{"compound": "Bi2Ge3Te6 (0001) surface", "space_group": "R-3m, #166", "method": "ML-RPBE", "DFT (RPBE) adsorption energy for H* [eV]": 1.22}
{"compound": "a-Si0.59C0.33O0.04H0.04 (2.171 g/cm3)", "method": "ML-DFT (r2SCAN)", "remark": "a learned potential made the glass", "low-frequency dielectric constant": 12.5}